ML estimates for known or invented materials (not calculations).

V2AlC on AlN(0001) / ML-r2SCAN / interface energy 1.8 J/m²
In2AsP(110)/ErSb interface / ML-r2SCAN / interface energy 0.0 J/m²
Ga2AsSb(110)/NbNi3 interface / ML-r2SCAN / interface energy 0.7 J/m²
Ge(001)/V3Pd interface / ML-r2SCAN / interface energy 0.5 J/m²
SiGe(001)/RhSi interface / ML-r2SCAN / interface energy 1.3 J/m²
InAs(001)/ErZn12 interface / ML-r2SCAN / interface energy 0.6 J/m²
4H-SiC(0001)/Er5Ga3 interface / ML-r2SCAN / interface energy 1.3 J/m²
ZnO(0001)/Zr interface / ML-r2SCAN / interface energy -6.9 J/m²
6H-SiC(0001)/TiS interface / ML-r2SCAN / interface energy 1.7 J/m²
AlAs(001)/Pt2Sn3 interface / ML-r2SCAN / interface energy 0.7 J/m²
diamond(110)/V2H interface / ML-r2SCAN / interface energy 2.8 J/m²
LaIr2 on InP(110) / ML-r2SCAN / interface energy 0.0 J/m²